Machine-learning estimates, not calculations

## β-Ga2O3, Mo on Ga's site next to interstitial Ga
ML-predicted HSE06 results
binding energy (positive if they attract) (Mo_Ga(0) + Ga_i(+3) → Mo_Ga–Ga_i(+3)): 0.61 eV

## monoclinic HfO2 (P21/c), O_Hf-Zr_Hf complex
surrogate HSE06 results
pair binding energy for a Fermi level at mid-gap: 0.13 eV

## 4H-SiC, Ga replacing a C atom next to a missing C atom
estimated HSE06 results
pair binding energy (Ga_C(-1) + v_C(-1) → Ga_C–v_C(-2)): 1.13 eV

## tetragonal SrTiO3, Hf on Sr's site next to Mo on Sr's site
ML-HSE06 results
binding energy for all-neutral constituents: 0.36 eV

## wurtzite GaN, nearest-neighbour configuration of the Sn_Ga substitutional defect and a single Cu atom replacing Ga
estimated HSE06 results
pair binding energy (Cu_Ga(-2) + Sn_Ga(+1) → Cu_Ga–Sn_Ga(-1)): 0.92 eV

## silicon, Pd_Si-Co_i complex
estimated HSE06 results
charge-conserving binding energy for Pd_Si(-1) + Co_i(0) → Pd_Si–Co_i(-1): 1.17 eV

## rock-salt MgO, Br_O-Cl_i pair
ML-predicted HSE06 results
binding energy (positive if they attract) (Br_O(+1) + Cl_i(-1) → Br_O–Cl_i(0)): 0.94 eV

## wurtzite AlN (P63mc), Ti on the Al sublattice in the first coordination shell of a single Cl atom replacing N
ML-predicted HSE06 results
binding energy with the Fermi level at the conduction band's bottom: 1.07 eV

## tetragonal rutile SnO2, Y_Sn substitutional defect directly beside an interstitial Mn atom
ML-estimated HSE06 results
neutral complex dissociation energy: 2.85 eV

## Hf0.5Zr0.5O2 in hafnia's polar orthorhombic form, with Hf and Zr in alternate (001) planes, Zn_Zr-O_i complex
surrogate HSE06 results
neutral complex dissociation energy: 1.43 eV

## wurtzite ZnO, Ag_Zn-Cu_Zn pair
estimated HSE06 results
binding energy (positive if they attract) (Fermi level at the conduction band's bottom): 0.19 eV

## monoclinic ZrO2, Be_Zr-Ca_Zr pair
ML-HSE06 results
neutral complex dissociation energy: 1.54 eV

## alpha-Al2O3 (R-3c), Li substituting for Al beside a Be atom occupying an Al site
estimated HSE06 results
binding energy (positive if they attract) (Be_Al(+1) + Li_Al(0) → Be_Al–Li_Al(+1)): 0.98 eV

## bixbyite In2O3 (Ia-3), nearest-neighbour pair of one I atom in place of a host O atom and substitutional I on the O site
ML-predicted HSE06 results
binding energy in the neutral charge state: -0.15 eV

## bulk 2H-MoS2, Be_Mo-O_S pair
surrogate HSE06 results
binding energy for Be_Mo(-3) + O_S(0) → Be_Mo–O_S(-3): 0.21 eV

## In0.5Ga0.5As, with In and Ga in alternate (001) planes (the real alloy is mostly random), complex of Be substituting for Ga and a Fe_Ga substitution
ML-HSE06 results
binding energy evaluated at mid-gap: 0.02 eV